These notes report only estimates from a machine-learned model of what the named methods would give, not calculations or measurements. Some random noise has been added.

Result for a Sc atom occupying a Ge lattice site neighboring a Zn interstitial in zinc-blende SiGe (ordered mixed crystal), surrogate HSE06 level, association energy (energy cost of separating the pair) for neutral defects: about 3.3 eV.
According to surrogate HSE06, the incremental binding energy (separate cluster and interstitial minus the combined complex, all neutral) for a vacancy with three Sb on neighbouring lattice sites in diamond-cubic Ge (Fd-3m) with interstitial fluorine attached equals about 1.6 eV.
For a monovacancy with two Se and two N substituted in its first shell in diamond-cubic germanium, we find the surrogate HSE06 vacancy-dopant cluster binding energy (amount by which the neutral cluster lies below all its isolated neutral parts) to be 7.9 eV.
Entry for W on Ge's site next to interstitial Pd in zinc-blende SiGe (F-43m, an ordered alloy): surrogate HSE06 binding energy (positive if they attract) (between neutral defects) = 1.3 eV.
For a Na–Mn defect pair (Na_Ge–Mn_i) in α-Ge, the binding energy Eb (positive means attraction) for neutral pair from neutral constituents at the surrogate HSE06 level of theory is 2.3 eV.
